Estimates, from a fitted model

For each compound: ML-estimated thermal conductivity [W/(m K)]; ML-estimated temperature of fusion [K]
K2Mn3P2H2O10 1.76, 1201
NaSb4N7 6.2, 921
KCsSe 0.83, 990
BaPdO3 (space group Pnma) 3.66, 1546
Ba2GeSb2 (space group P21/c) 0.97, 1322
K4Cd13As10 1.50, 1021
NdDy6O8 12.6, 2464
Cs2AgErF6 0.75, 1068
Rb2Cd3O4 2.56, 1289
PH4MoBrO6 2.25, 682
Li6MnS4 3.83, 1384
CdBiSeCl2 (space group Cmcm) 0.57, 838
Fe4As2S11 5.3, 1075
Sc2Ge2O7 (space group C2/m) 7.8, 1891
Ti1.007O0.12S1.88 3.62, 1391
Rb4PdCl6 0.73, 745